Estimates from a network trained on simulations for materials that may not exist (not simulated directly).

| Compound | Method | Remark | low-frequency dielectric constant |
|---|---|---|---|
| a-Y$_{2}$O$_{3}$-SiO$_{2}$-B$_{2}$O$_{3}$ (47.3 mol% SiO$_{2}$ and 3.1 mol% B$_{2}$O$_{3}$, balance Y$_{2}$O$_{3}$) | ML-DFT-r2SCAN | a learned potential made the glass | 13.4 |
| amorphous HfO$_{2}$/In$_{2}$O$_{3}$-doped SnO$_{2}$ (10.9 mol% HfO$_{2}$ and 9.3 mol% In$_{2}$O$_{3}$) | ML-DFT-r2SCAN | a learned potential made the glass | 15.3 |
| a-Se$_{46}$Te$_{45}$Zr$_{9}$ | ML-DFT-r2SCAN | a learned potential made the glass | 24.1 |
| a-Se$_{56}$Ge$_{39}$In$_{5}$ | ML-DFT-r2SCAN | a learned potential made the glass | 17.5 |
| a-Ta$_{2}$O$_{5}$-TiO$_{2}$-PbO (37.4 mol% TiO$_{2}$ and 18.7 mol% PbO, balance Ta$_{2}$O$_{5}$) | ML-DFT-r2SCAN | a learned potential made the glass | 22.1 |
| amorphous Si61Sr35B4 oxynitride with 47% N | ML-DFT-r2SCAN | a learned potential made the glass | 9.7 |
| a-CaO-Ta$_{2}$O$_{5}$-Al$_{2}$O$_{3}$-La$_{2}$O$_{3}$ (23.4 mol% Ta$_{2}$O$_{5}$, 12.8 mol% Al$_{2}$O$_{3}$ and 5.7 mol% La$_{2}$O$_{3}$, balance CaO) | ML-DFT-r2SCAN | a learned potential made the glass | 15.0 |
| a-Na$_{2}$O-SiO$_{2}$-B$_{2}$O$_{3}$ (30.6 mol% Na$_{2}$O and 8.3 mol% B$_{2}$O$_{3}$, balance SiO$_{2}$) | ML-DFT-r2SCAN | a learned potential made the glass | 5.63 |
| a-Zr$_{0.53}$La$_{0.47}$O$_{0.77}$N$_{0.66}$ | ML-DFT-r2SCAN | a learned potential made the glass | 27.9 |
| a-ZnO-GeO$_{2}$-Al$_{2}$O$_{3}$ (40.8 mol% GeO$_{2}$ and 2 mol% Al$_{2}$O$_{3}$, balance ZnO) | ML-DFT-r2SCAN | a learned potential made the glass | 10.7 |
| amorphous Zr60Zn29H11 at 2.552 g/cm³ | ML-DFT-r2SCAN | a learned potential made the glass | 17.5 |
| a-Ni$_{39}$Te$_{32}$S$_{29}$ | ML-DFT-r2SCAN | a learned potential made the glass | 20.6 |
| a-B$_{82}$Si$_{13}$P$_{5}$ (mass density 2.234 g cm⁻³) | ML-DFT-r2SCAN | a learned potential made the glass | 17.7 |
| a-Se$_{41}$Te$_{22}$As$_{20}$Sb$_{17}$ | ML-DFT-r2SCAN | a learned potential made the glass | 22.8 |
| amorphous Ba58Pb36Bi6 oxide | ML-DFT-r2SCAN | a learned potential made the glass | 15.5 |
| a-Te$_{53}$W$_{31}$Ga$_{16}$ | ML-DFT-r2SCAN | a learned potential made the glass | 18.3 |